Predictions of a model fitted to DFT for possibly hypothetical materials.

compound & space group & method & result \\
\hline
SrMn$_2$Ru$_4$O$_{11}$ & C2/c & ML-r2SCAN & J$_s$ 0.148 T \\
Nb$_7$Fe$_4$SbSe$_{21}$S$_3$ & Pm & ML-r2SCAN+rVV10 & transverse elastic wave velocity v$_t$ 1.88 km s⁻¹ \\